Rough figures, taken from calculations and perturbed at random

approximate HSE06 predicts that the Li_i defect immediately neighbouring the N_O substitutional defect in m-HfO2 (remark: N_O–Li_i(+5) may not be converged) has a ε(+5/+3) above the valence band maximum of 1.35 eV.
approximate HSE06 predicts that Y in place of one Zr atom beside a Mg atom occupying a Hf site in HfZrO4 (space group Pc) (an ordered alloy) (remark: the host may rearrange around Mg_Hf–Y_Zr(0); the host may rearrange around Mg_Hf(0)) has a neutral binding energy of 0.93 eV.